Machine-learning estimates, not calculations

Q: What does surrogate r²SCAN+rVV10 give for orthorhombic SrH$_{2}$(011) covered by tetragonal CoSn$_{2}$(101) (remark: this method failed a lab check: work of separation)?
A: The ideal work of separation is 1.1 J/m^2.

Q: What does surrogate r²SCAN+rVV10 give for Ce(111) on LaPO4(001) (monazite structure) (remark: this method failed a lab check: a work of adhesion's change between two substrates)?
A: The ideal work of separation is 1.2 J/m^2.

Q: What does surrogate r²SCAN+rVV10 give for P4/mbm RbAlF4(100) on I41/amd ScVO4(100)?
A: The ideal work of separation is 0.7 J/m^2.

Q: What does surrogate r²SCAN+rVV10 give for cubic SrTe(100) covered by hexagonal ZnO(10-10)?
A: The ideal work of separation is 0.9 J/m^2.

Q: What does surrogate r²SCAN+rVV10 give for Fm-3m LaMg3(100) on Im-3m W(110)?
A: The ideal work of separation is 2.6 J/m^2.

Task: estimate the surrogate r²SCAN+rVV10 result for Pd(111) on top of rutile-structured GeO$_{2}$(100) (remark: this method failed a lab check: a work of adhesion's change between two substrates).
Answer: ideal work of separation 0.7 J/m^2

Task: estimate the surrogate r²SCAN+rVV10 result for α-Ga(100) covered by tetragonal Ta$_{2}$B(101).
Answer: ideal work of separation 3.5 J/m^2

Task: estimate the surrogate r²SCAN+rVV10 result for Pm-3m PrHg(100) on Fd-3m Si(111) (remark: this method failed a lab check: work of separation).
Answer: ideal work of separation 2.8 J/m^2

Q: What does surrogate r²SCAN+rVV10 give for chalcopyrite CaGeN$_{2}$(001) covered by tetragonal Hf$_{3}$Ge(100) (remark: this method failed a lab check: work of separation)?
A: The ideal work of separation is 3.3 J/m^2.

Task: estimate the surrogate r²SCAN+rVV10 result for cubic CuI(110) covered by β-Ta$_{2}$N(11-2-1) (remark: this method failed a lab check: work of separation).
Answer: ideal work of separation 1.5 J/m^2

Task: estimate the surrogate r²SCAN+rVV10 result for orthorhombic SrCO$_{3}$(001) covered by tetragonal PtS(110).
Answer: ideal work of separation 1.1 J/m^2

Task: estimate the surrogate r²SCAN+rVV10 result for cubic BaZrO$_{3}$(110) covered by cubic NbRuSb(110).
Answer: ideal work of separation 2.1 J/m^2